Surrogate-model predictions.

With ML-r2SCAN+rVV10, we obtain for F28H37N3O9 (P1) a predicted band gap of 4.53 eV. With ML-r2SCAN+rVV10, we obtain for Al0.54Hf0.46OxNy glass (N/(N+O) = 0.2) (remark: a learned potential made the glass) a Young's modulus of 163 GPa.